crystal	theory	valence band offset ΔE<sub>v</sub> (positive if lower in the substrate) [eV]
P-3m1 TiS2(0001) on P4/nmm PbBrF(001)	ML-r2SCAN+rVV10 with HSE06 band edges	1.5
tetragonal ZnGa<sub>2</sub>Se<sub>4</sub>(100)/cubic SrZrO<sub>3</sub>(100) interface	ML-r2SCAN+rVV10 with HSE06 band edges	-1.1
cubic SrF<sub>2</sub>(110)/cubic GaP(111)B interface	ML-r2SCAN+rVV10 with HSE06 band edges	-5.2
orthorhombic Sr<sub>3</sub>Sn<sub>2</sub>O<sub>7</sub>(100)/cubic RbHgF<sub>3</sub>(110) interface	ML-r2SCAN+rVV10 with HSE06 band edges	0.2